Learned estimates of DFT results for possibly hypothetical materials (not simulated directly)

Q: What does ML-r2SCAN give for MoAg7Al7Ca3O19 (space group P63/mmc, No. 194)?
A: The bulk modulus B is 151 GPa.

Q: What does ML-r2SCAN give for SrHf4Mg5 (space group Pnma)?
A: The bulk modulus B is 52 GPa.

Q: What does ML-r2SCAN give for Ag2AuY6 (space group Amm2, No. 38)?
A: The bulk modulus B is 58 GPa.

Q: What does ML-r2SCAN give for Pt3Co2Ge2 (space group Ibam, No. 72)?
A: The bulk modulus B is 182 GPa.

Task: estimate the ML-r2SCAN+U result for TiCa3Sr3O11 (space group R-3m, No. 166).
Answer: bulk modulus B 113 GPa

Q: What does ML-r2SCAN give for In2Pt5Cu (space group I4/mmm)?
A: The bulk modulus B is 202 GPa.

Task: estimate the ML-r2SCAN result for Pd4CuAs (space group C2/m).
Answer: bulk modulus B 162 GPa

Task: estimate the ML-r2SCAN result for Ca4In3As (space group Pmm2).
Answer: bulk modulus B 37 GPa

Task: estimate the ML-r2SCAN result for Cu7Y2Ge5C3 (space group P-31m, No. 162).
Answer: bulk modulus B 118 GPa

Task: estimate the ML-r2SCAN result for InCu3Te8Ir4 (space group Imm2, No. 44).
Answer: bulk modulus B 94 GPa

Q: What does ML-r2SCAN give for Au3Cr2 (space group C2/m, No. 12)?
A: The bulk modulus B is 132 GPa.

Task: estimate the ML-r2SCAN result for Ba2S3O8 (space group P-1, No. 2).
Answer: bulk modulus B 27 GPa

Task: estimate the ML-r2SCAN result for Mo4Al5Zn (space group P4/mmm).
Answer: bulk modulus B 164 GPa

Task: estimate the ML-r2SCAN result for IrAg3Ga8In4Ba4 (space group R3m, No. 160).
Answer: bulk modulus B 52 GPa

Task: estimate the ML-r2SCAN result for AgY2S4 (space group Pmm2, No. 25).
Answer: bulk modulus B 67 GPa

Q: What does ML-r2SCAN give for Mn2Sr5P6 (space group Pbam, No. 55)?
A: The bulk modulus B is 49 GPa.

Q: What does ML-r2SCAN give for Au2Nb2ScY2 (space group F-43m, No. 216)?
A: The bulk modulus B is 103 GPa.

Q: What does ML-r2SCAN+rVV10 give for In2Cs3F9 (space group R-3c, No. 167)?
A: The bulk modulus B is 27 GPa.

Q: What does ML-r2SCAN give for CuNbP2 (space group P4/nmm, No. 129)?
A: The bulk modulus B is 165 GPa.

Task: estimate the ML-r2SCAN result for PdMo3Cu4Co4Al4 (space group I-4m2, No. 119).
Answer: bulk modulus B 178 GPa

Q: What does ML-r2SCAN give for GeScSb (space group I4/mmm, No. 139)?
A: The bulk modulus B is 74 GPa.

Task: estimate the ML-r2SCAN result for InGa4Sr (space group F-43m, No. 216).
Answer: bulk modulus B 49 GPa

Task: estimate the ML-r2SCAN+rVV10 result for CdSr3S4 (space group P4/mmm, No. 123).
Answer: bulk modulus B 57 GPa

Q: What does ML-r2SCAN+U give for ScCr3Al4S12 (space group R32, No. 155)?
A: The bulk modulus B is 90 GPa.

Task: estimate the ML-r2SCAN result for InAg2 (space group P-62m, No. 189).
Answer: bulk modulus B 86 GPa

Q: What does ML-r2SCAN give for TaZr2HfN4 (space group P2/m, No. 10)?
A: The bulk modulus B is 283 GPa.

Q: What does ML-r2SCAN give for Yb6CoTe2 (space group Cm)?
A: The bulk modulus B is 37 GPa.

Task: estimate the ML-r2SCAN result for Co4Zn3Ba2Ge (space group P-4m2, No. 115).
Answer: bulk modulus B 52 GPa

Task: estimate the ML-r2SCAN result for Ir2TaHfBa (space group I-4m2, No. 119).
Answer: bulk modulus B 119 GPa

Q: What does ML-r2SCAN give for CaSr3H16N8 (space group P21/c, No. 14)?
A: The bulk modulus B is 27 GPa.

Task: estimate the ML-r2SCAN+U result for TiWSr2O6 (space group P21/c, No. 14).
Answer: bulk modulus B 181 GPa

Task: estimate the ML-r2SCAN result for Mg4Rh3RuLa2 (space group P-4m2, No. 115).
Answer: bulk modulus B 83 GPa